| Crystal | Method | Remark | Electron barrier from the first layer into the second [eV] |
|---|---|---|---|
| In$_{0.125}$Al$_{0.0625}$Ga$_{0.8125}$As$_{0.75}$Sb$_{0.25}$/In$_{0.5}$Al$_{0.5}$As$_{0.0625}$P$_{0.9375}$ heterostructure, coherently strained to (110)-oriented GaSb | ML-HSE06 + spin-orbit coupling | this method failed a lab check | 0.49 |